Estimates, from a fitted model

Columns: ML-estimated band gap [eV]; ML-estimated thermal conductivity [W/(cm K)]; ML-estimated volume per atom [Å³]; ML-estimated Young's modulus [GPa]
RbTbSe4: 1.69 0.0106 28.6 45.8
SrAg2SnSe4: 1.23 0.00494 26.5 36.9
Rb2AgAsSe4: 1.62 0.0051 31.5 20.7
CuAlS3: 1.93 0.0232 18.81 62
Cd3Zr2Te7: 0.52 0.0071 30.8 40.4
Ba4Tl15Ge2As3Se20: 1.38 0.00253 29.6 26.7
Er2O2(CN2): 4.71 0.055 13.64 90
Pr2ZnO4: 3.76 0.0278 14.34 152
K6P0.4As0.6S5Cl (F-43m, no. 216): 2.84 0.0082 29.6 20.7
Y0.5Eu0.5Bi2IO4: 1.88 0.0166 18.41 82
HLaSe: 2.16 0.0311 20.1 109
NaLaSeO: 3.49 0.0293 21.5 74
Tb0.98NaGd0.02O2 (Fm-3m): 5.45 0.0360 14.14 139
Ba0.2Sr0.8SnAs2O8: 3.89 0.0331 14.43 89
IrGe3As3: 0.83 0.055 19.22 160
CN0.5O0.5: 4.19 0.056 14.15 11.9